Estimates, from a fitted model

# ML-estimated C_33 [GPa]
GeC 410
Sr2CdSb4 69
Nb0.8Ta0.2B1.97 430
Mn0.9506Fe0.0294Mg0.01Ba0.01CO3 130
YFeCo5Al6 250
CaAl0.12Si1.88 110
Ba2Ni 23
fluorine (F) 11
MgFeO2 250
Zn5As4F30 65
CdClF 59
AgCo 170
SiIn2 90